- Fr2CaCl4 (#139): ML-r2SCAN+rVV10 electron effective mass m* 0.39 m_0
- B14H22O4 (#87): ML-r2SCAN+rVV10 electron effective mass m* 2.32 m_0
- BaV2Se5 (#59): ML-r2SCAN+rVV10 electron effective mass m* 3.2 m_0
- Se16H12O5W (#2): ML-r2SCAN+rVV10 electron effective mass m* 2.9 m_0